However they are worded, all statements below give machine-learned estimates of the named method's results, not calculations or measurements. Some random noise has been added.

Turning to the Mo interstitial bound to a vacancy with three In on neighbouring lattice sites in Ge, the ML-predicted hybrid DFT (HSE06) neutral-interstitial binding energy amounts to 2.0 eV.
For the binding energy (positive if they attract) (between neutral defects) for the Hf_Si–H_i center in Si-I, the ML-predicted hybrid DFT (HSE06) value is about 1.0 eV.
For F on Ge's site next to interstitial Cu in diamond-cubic Ge (Fd-3m), the pairing energy (energy released on pairing) for neutral defects expected from ML-predicted hybrid DFT (HSE06) is 2.10 eV.
For the complex formed when the F_i defect joins a dopant-vacancy complex of composition Se4V in diamond cubic silicon, the ML-predicted hybrid DFT (HSE06) attachment energy (one extra neutral interstitial joining a neutral cluster, positive if bound) is 1.6 eV.
System: a single AlV defect in germanium after capturing a single Zn interstitial; functional: ML-predicted hybrid DFT (HSE06); trapping energy (energy released when the neutral cluster binds one more neutral interstitial): about 3.7 eV.
ML-predicted hybrid DFT (HSE06) predicts the pairing energy (neutral pair from neutral constituents, > 0 is attractive) for Ta at an interstitial site adjacent to an Al-for-Si substitution in zinc-blende GeSi (#216, ordered alloy) to be about 1.51 eV.
If ML-predicted hybrid DFT (HSE06) is used for a single SnBe2V defect in diamond-cubic Ge (Fd-3m), the resulting total binding energy (fully separated minus clustered, neutral charge states throughout) is 2.05 eV.
We report the ML-predicted hybrid DFT (HSE06) binding energy (positive if they attract) (between neutral defects) for the (Te_Ge–C_Ge) defect complex in Ge as 0.9 eV.
Turning to a Mo(Ge)-F(Ge) pair in diamond-cubic germanium, the ML-predicted hybrid DFT (HSE06) E_b (positive means attraction) for neutral defects amounts to 2.4 eV.
For the pair binding energy for neutral defects (energy released on pairing) for the complex formed by a Pd interstitial defect and a substitutional W impurity in diamond-cubic Ge, the ML-predicted hybrid DFT (HSE06) value is 1.4 eV.
The value we adopt for the ML-predicted hybrid DFT (HSE06) pairing energy for neutral defects (> 0 is attractive) of Sb on Ge's site next to interstitial H in diamond-cubic Ge (Fd-3m) is 0.2 eV.
The ML-predicted hybrid DFT (HSE06) result for the binding energy (neutral defects, > 0 is attractive) of the complex formed by a C-for-Ge substitution and a Si-site vacancy in zinc-blende Si0.5Ge0.5 (F-43m, alloy in an ordered configuration) is 0.4 eV.
